Estimates for ideal, clean interfaces

MAX-phase Ti₂AlN(101̄0)/fcc Rh(111) junction / ML-predicted r2SCAN+rVV10 / W_sep 3.2 J/m²
orthorhombic BiTi₈O₇(010)/B2 VTc(100) junction / ML-predicted r2SCAN+rVV10 / W_sep 3.7 J/m²
tetragonal NbAs(101)/cubic Li₃Sb(100) junction / ML-predicted r2SCAN+rVV10 (remark: this method failed a lab check: work of separation) / W_sep 1.3 J/m²
P-6m2 MoP(0001) on Cmc21 Bi2GeO5(110) / ML-predicted r2SCAN+rVV10 (remark: this method failed a lab check: work of separation) / W_sep 2.2 J/m²
P4/nmm PaAs2(001) on Fd-3m YPt2(110) / ML-predicted r2SCAN+rVV10 / W_sep 2.4 J/m²
cubic SrTl(100)/tetragonal AlInAs₂(112) [zincblende (110)] junction / ML-predicted r2SCAN+rVV10 (remark: this method failed a lab check: work of separation) / W_sep 1.3 J/m²
anti-ThCr2Si2-type Gd₂BiO₂(103)/hexagonal WC(101̄0) junction / ML-predicted r2SCAN+rVV10 / W_sep 1.8 J/m²
perovskite CaSnO₃(100)/cubic LiBr(100) junction / ML-predicted r2SCAN+rVV10 / W_sep 0.6 J/m²
orthorhombic BaI₂(001)/cubic BaF₂(111) junction / ML-predicted r2SCAN+rVV10 / W_sep 0.4 J/m²
orthorhombic Hf₃AlN(001)/orthorhombic IrGe(011) junction / ML-predicted r2SCAN+rVV10 / W_sep 3.6 J/m²
cubic TiIr₃(111)/hcp Os(101̄1) junction / ML-predicted r2SCAN+rVV10 / W_sep 6.3 J/m²
cubic TaC(100)/cubic C(111) junction / ML-predicted r2SCAN+rVV10 (remark: this method failed a lab check: work of separation) / W_sep 3.9 J/m²
β-Ta₂N(101̄0)/tetragonal MnIr(112) junction / ML-predicted r2SCAN+rVV10 / W_sep 4.2 J/m²
rhombohedral InSe(0001)/cubic TlBr(110) junction / ML-predicted r2SCAN+rVV10 / W_sep 0.3 J/m²
bcc W(110)/cubic HoTe(100) junction / ML-predicted r2SCAN+rVV10 / W_sep 2.2 J/m²
hexagonal Ho(0001)/cubic La(100) junction / ML-predicted r2SCAN+rVV10 / W_sep 2 J/m²
cubic HoTl(110)/cubic LiCl(100) junction / ML-predicted r2SCAN+rVV10 (remark: this method failed a lab check: work of separation) / W_sep 0.5 J/m²
α-Ge₃N₄(101̄0)/rhombohedral NaHF₂(011̄2) junction / ML-predicted r2SCAN+rVV10 / W_sep 1 J/m²
hexagonal Ta₂AlC(0001)/hexagonal Zr₅Al₃C(101̄0) junction / ML-predicted r2SCAN+rVV10 / W_sep 4.4 J/m²
CsCl-type NdCd(111)/half-Heusler ThNiSn(110) junction / ML-predicted r2SCAN+rVV10 (remark: this method failed a lab check: work of separation) / W_sep 2.1 J/m²
orthorhombic Co₂Si(100)/cubic KCl(100) junction / ML-predicted r2SCAN+rVV10 (remark: this method failed a lab check: work of separation) / W_sep 0.7 J/m²
orthorhombic Li₂PdO₂(001)/cubic SrS(100) junction / ML-predicted r2SCAN+rVV10 / W_sep 0.5 J/m²
cubic LaZn(110)/orthorhombic K₂Se₃(100) junction / ML-predicted r2SCAN+rVV10 (remark: this method failed a lab check: work of separation) / W_sep 1.8 J/m²
rhombohedral GaF₃(0001)/tetragonal SnO₂(100) junction / ML-predicted r2SCAN+rVV10 / W_sep 1.2 J/m²